C₁₄H₁₀N₈S₂ (P1̄), neutral N vacancy, N-rich limit; ML-DFT (r2SCAN); E_f 0.99 eV
Pt₃Sn (111)/Al₂O₃ (100) (β-gallia structure) interface; ML-r2SCAN+rVV10 with HSE06 band edges; electron barrier height 3.44 eV
Y₃IrPdHfIn₃ (P6̄); ML-DFT (r2SCAN); incompressibility 95 GPa
TlAl₂(PO₄)₂F·4H₂O (Pba2); ML-DFT (r2SCAN); clamped-ion permittivity ε∞ computed with the r2SCAN functional 2.65
Cu₂As₂O₇ (Fdd2), Cu vacancy migration, ion charge: 2, path: the easiest; ML-r2SCAN on a learned potential's paths; migration barrier 1.28 eV
non-crystalline Ge₉As₃Te₈₈; an ML model of a learned potential; density (d) 5.62 g/cm³
non-crystalline 65.5HfO₂·17Ta₂O₅·17.5TiO₂; ML-r2SCAN+rVV10 (remark: a learned potential made the glass); energy of formation -3.46 eV per atom
ZnGa₂O₄ (100) [Fd3̄m] deposited on CuInO₂ (011̄2) [R3̄m]; ML-r2SCAN+rVV10 with HSE06 band edges; Ev(ZnGa₂O₄) - Ev(CuInO₂) -2.73 eV
Ca₃Co₄P₄ (I4̄3m); ML-DFT (r2SCAN); incompressibility 121 GPa
HfGe2 on BAs(110); ML-r2SCAN with HSE06 band edges (remark: this method failed a lab check); electron barrier height 1.49 eV
PtGaSe (P2₁/c); ML-DFT (r2SCAN); static dielectric constant ε0 27.7
(011) Ca₂Cu₂Zn surface (Immm); ML-DFT (r2SCAN); γ_surf 0.76 J/m2